* O7SbSi2 (space group P212121): ML-DFT-r2SCAN high-frequency relative permittivity 2.84
* junction between K0.5Ag0.5NbO3 and NaTaO3 on SrTiO3(001): an ML model of a dielectric-dependent hybrid with spin–orbit coupling (remark: this method failed a lab check) valence band offset ΔE_v (positive if lower in NaTaO3) 0.85 eV
* I2LaSe2 (space group P-1): ML-r2SCAN+rVV10 hole effective mass m_p* 3.13 m_e
* AgScTe3 (space group P21/m): ML-r2SCAN+rVV10 modulus of rigidity (G) 14.5 GPa
* CaGa2O9SiSm2 (space group P42nm): ML-DFT-r2SCAN electron effective mass m* 0.47 m_e
* Ru2Te6V (space group C2/m): ML-r2SCAN+rVV10 formation enthalpy -0.31 eV atom⁻¹
* ordered La2Cu4Sn0.5Ge0.5P3 (space group Cmme): ML-DFT-r2SCAN Drude plasma energy ħΩ_p 2.81 eV
* C8H6N6O5 (space group P-1): ML-r2SCAN+rVV10 predicted band-gap energy 2.42 eV
* Ag5F4Se (space group Fm-3m): ML-DFT-HSE06 predicted band-gap energy 0.00 eV
* Mg2Se5 (space group I4/m), (100) surface: ML-r2SCAN+rVV10 surface formation energy 0.36 J m⁻²
* Ac3Co2NaO9 (space group P321): ML-r2SCAN+U modulus of rigidity (G) 65 GPa
* LiPd(10-10)/SrWO4(101) interface: ML-r2SCAN+rVV10 (remark: this method failed a lab check) work per unit area to separate the interface into two free surfaces 0.83 J m⁻²
* amorphous Zr34Al33Pt33 oxynitride with 49% N: ML-r2SCAN+rVV10 (remark: a learned potential made the glass) E-modulus 142 GPa
* Br23C8Cl5N4VW (space group P-1): ML-DFT-HSE06 predicted band-gap energy 1.75 eV
* C12Cd2HgN12Se12Zn3 (space group P-1): ML-DFT-r2SCAN electron effective mass m* 3.2 m_e
* ordered Hg0.25Cd0.75Te (space group P-43m), Gd-on-Cd substitution (GdCd): ML-r2SCAN+rVV10 with HSE06 band edges (remark: further charges may be stable; 4f levels left out) ε(0/−1) − E_v 1.33 eV